Estimates, from a fitted model

# ML-estimated band gap [eV]; ML-estimated characteristic Debye temperature [K]; ML-estimated polycrystalline shear modulus [GPa]
K2.25Na0.75Ta2SbSe11 [Cc] = 1.55 158 9.8
Mg0.35Mn0.65GeN2 = 2.69 560 78
Ba2.7Sr0.3MgTa2O9 = 4.29 422 85
Ga2Cd2Cs4Se7 = 2.68 145 9.3
Sb0.46Eu0.54VO4 = 2.18 415 55
Ga2SiPb0.92Ba0.08Se6 = 2.21 196 17.5
CSe [R-3m] = 3.17 132 4.50
Sr2BiTaO6 = 3.02 337 54